tetragonal Be4Te3Se in P-4m2, No. 115, Te-site Sn (Sn_{Te}), at the chemical potential limit most favorable to the defect by ML-r²SCAN with HSE06 band edges (remark: further charges may be stable) => defect formation energy ΔH_D,q (q = 0, E_F = E_V) 2.6 eV
tetragonal BaCu2O2 in I41/amd, No. 141, H interstitial (H_{i}), at the chemical potential limit most favorable to the defect by ML-r²SCAN with HSE06 band edges (remark: further charges may be stable) => defect formation energy ΔH_D,q (q = 0, E_F = E_V) 2.5 eV
cubic YSc3O6 in Ia-3, No. 206, Y-site Tm (Tm_{Y}), at the chemical potential limit most favorable to the defect by ML-r²SCAN with HSE06 band edges (remark: further charges may be stable) => defect formation energy ΔH_D,q (q = 0, E_F = E_V) -0.1 eV
chalcopyrite silver aluminum telluride, Al-site Ba (Ba_{Al}), at the chemical potential limit most favorable to the defect by ML-r²SCAN+rVV10 with HSE06 band edges (remark: further charges may be stable) => defect formation energy ΔH_D,q (q = 0, E_F = E_V) 2.7 eV
rhombohedral Y5C3P in R3, No. 146, vacant C site (Va_{C}), at the chemical potential limit most favorable to the defect by ML-r²SCAN with HSE06 band edges (remark: further charges may be stable) => defect formation energy ΔH_D,q (q = 0, E_F = E_V) 0.9 eV
orthorhombic Cu2HgSiSe2S2 in Fmm2, No. 42, vacant S site (Va_{S}), at the chemical potential limit most favorable to the defect by ML-r²SCAN with HSE06 band edges (remark: further charges may be stable) => defect formation energy ΔH_D,q (q = 0, E_F = E_V) 1.1 eV
cubic BiGePO6 in Im-3, No. 204, Bi-site Ta (Ta_{Bi}), at the chemical potential limit most favorable to the defect by ML-r²SCAN with HSE06 band edges (remark: further charges may be stable) => defect formation energy ΔH_D,q (q = 0, E_F = E_V) 4.0 eV
rhombohedral CaSi(BO3)2 in R-3, No. 148, Si-site P (P_{Si}), at the chemical potential limit most favorable to the defect by ML-r²SCAN with HSE06 band edges (remark: further charges may be stable) => defect formation energy ΔH_D,q (q = 0, E_F = E_V) 3.5 eV
monoclinic BaY4Si5O17 in P21/m, No. 11, H interstitial (H_{i}), at the chemical potential limit most favorable to the defect by ML-r²SCAN with HSE06 band edges (remark: further charges may be stable) => defect formation energy ΔH_D,q (q = 0, E_F = E_V) 3.0 eV
tetragonal Hg3BeTe4 in I-42m, No. 121, Hg-site Pr (Pr_{Hg}), at the chemical potential limit most favorable to the defect by ML-r²SCAN+rVV10 with HSE06 band edges (remark: further charges may be stable) => defect formation energy ΔH_D,q (q = 0, E_F = E_V) 1.9 eV
titanite-type CaAlSiO4F, F-site B (B_{F}), at the chemical potential limit most favorable to the defect by ML-r²SCAN with HSE06 band edges (remark: further charges may be stable) => defect formation energy ΔH_D,q (q = 0, E_F = E_V) 4.8 eV
orthorhombic Ba3AlF9 in Pnma, No. 62, F-site O (O_{F}), at the chemical potential limit most favorable to the defect by ML-r²SCAN with HSE06 band edges (remark: further charges may be stable) => defect formation energy ΔH_D,q (q = 0, E_F = E_V) 1.6 eV